Values estimated by a neural network for materials that may not exist (not first-principles results)

Sr3InN3(110) (P4/mmm) covered by orthorhombic ZrSi(010); ML-r2SCAN+rVV10 with HSE06 band edges (remark: this method failed a lab check); electron injection barrier: -0.33 eV